Estimated by a model fitted to DFT

{"formula": "monoclinic HfO2", "case": "rhenium-beryllium pair (Re_Hf–Be_i)", "xc": "ML-predicted HSE06 hybrid DFT", "pairing energy (energy cost of separating the pair) for neutral pair from neutral constituents [eV]": 0.83}